Estimates from a network trained on simulations (not first-principles results):

compound	space group	method	ρλ along the most favorable axis [×10⁻¹⁶ Ω m²]
Ta₄Ga₃NiRu₅	#107	ML-r2SCAN	33.4
MgTiFe2Sn2	R3m	ML-r2SCAN	21.2
Ca₃Ni₄Zn₇	#12	ML-r2SCAN	11.1
Sc2Ni15Cu2	R-3m	ML-r2SCAN	11.5
ZrGaGe	#63	ML-r2SCAN	11.1
Ag₂FeTeO₆	#148	ML-r2SCAN+U	38.1
Zr₄RhGe₃	#25	ML-r2SCAN	13.6
Ca21Re3Pd7W5Au14	Cmmm	ML-r2SCAN	22.3
Ti₂Rh₂Sn	#127	ML-r2SCAN	24.0
Sb₃OTe₃	#176	ML-r2SCAN+rVV10	14.9
Ru₂TaSe₆	#12	ML-r2SCAN+rVV10	23.2
LaZnIn₃Au₃	#63	ML-r2SCAN	13.6
Rh₂MnGa	#123	ML-r2SCAN	13.1
La₆Hf₃GaGe₁₄Ru₄	#1	ML-r2SCAN	25.0
La₂Pt₃RuSb₄	#115	ML-r2SCAN	22.2
Ta2InSe	R-3m	ML-r2SCAN+rVV10	12.4
LaRuRhSn2	I-4m2	ML-r2SCAN	11.7
Ca₃Mg₄Te₂	#12	ML-r2SCAN	23.6
Y₁₂La₃Te	#47	ML-r2SCAN	28.4
Y5RuPd2	Pbam	ML-r2SCAN	22.9
Y₂Pt₆CuSn	#166	ML-r2SCAN	17.5
Zr₇Ta₉C₁₆	#2	ML-r2SCAN	12.1
Ca₈CuZn₂	#12	ML-r2SCAN	20.4
BaRu₂Sn₅	#71	ML-r2SCAN	18.3
BaTa₂Al₄	#139	ML-r2SCAN	13.4
La₃Ni₄Sn₄	#71	ML-r2SCAN	14.2
Mg₂RuGa₃	#146	ML-r2SCAN	18.0
Zr₂InC	#194	ML-r2SCAN	16.4
La₄Sc₄Zn₂In	#12	ML-r2SCAN	25.3
Pt₃SnIn₅	#10	ML-r2SCAN+rVV10	11.9
Hf₃MoAl₁₂	#123	ML-r2SCAN	13.3
Cu₆ZnNb	#123	ML-r2SCAN	10.4